ML estimates for real and hypothetical materials:

Calculations on Ge4AuSb in C2/m, #12 with ML-DFT-r2SCAN yield a plasma energy of 5.02 eV. Calculations on a (101)-oriented C12H16O2 surface in P2_1/c, #14 with ML-r²SCAN+rVV10 yield a surface energy of 0.11 J m-2.